Li4Al3Si3O12I in P-43n by ML-DFT-r2SCAN => estimated band gap Eg 5.11 eV
amorphous hafnium strontium oxide (Hf0.63Sr0.37O1.63) by ML-DFT-r2SCAN (remark: a learned potential made the glass) => εs 15.9